monoclinic Sc4TaN5 (scandium tantalum nitride) (C2/m) was studied in ML-r²SCAN+rVV10, where its G-modulus equals 190 GPa. The (130) surface of orthorhombic germanium disulfide (Ibam) was studied in ML-r²SCAN+rVV10, where its IP equals 6.59 eV. Pnma Nb2C(100) on P63/mmc BN(0001) was studied in ML-r²SCAN+rVV10 with HSE06 band edges (remark: this method failed a lab check), where its Schottky barrier Φ_n equals 1.58 eV. melt-quenched amorphous Ge15Sb12Se73 was studied in ML-r²SCAN+D3 (remark: a learned potential made the glass), where its energy of formation per atom equals -0.12 eV atom⁻¹. Within ML-r²SCAN+rVV10, a neutral Bi vacancy defect in rhombohedral Bi2SSe2 (R-3m) (Bi-rich) is found to have a formation energy E_f of 2.95 eV. rhombohedral BaUF6 (barium uranium fluoride) (R-3) was studied in ML-r²SCAN+U, where its electron effective mass equals 29 mₑ. a film of Li(110) on ScPO4(110) was studied in ML-r²SCAN+rVV10 with HSE06 band edges (remark: this method failed a lab check), where its Schottky barrier Φ_n equals 1.15 eV. BL MnAs2Te4 was studied in ML-r²SCAN+rVV10 (remark: this method failed a lab check), where its work of separation equals 0.332 J/m2. Within ML-DFT (r2SCAN), monoclinic Ac2NSeF (C2/m) (at 300 K) is found to have a lattice thermal conductivity κ_l in the absence of isotopic disorder of 3.24 W/mK. Within ML-DFT (r2SCAN), a neutral Ni vacancy defect in orthorhombic LaYNi2As2N2 (Pbcm) (Ni-rich) is found to have a formation energy E_f of 0.80 eV. a TiCoSb(110)/TaB2(10-11) stack was studied in ML-r²SCAN+rVV10 (remark: this method failed a lab check), where its work of separation equals 2.88 J/m2. cubic KTl3Pd2F12 (potassium thallium palladium fluoride) (Fm-3m) was studied in ML-r²SCAN+U, where its valence-band hole effective mass equals 3.4 mₑ.